Cmc21 Si2N2O(100) on P42/mnm SnO2(100), fit 3; ML-r2SCAN+rVV10 (remark: this method failed a lab check); work of separation 3.2 J m⁻²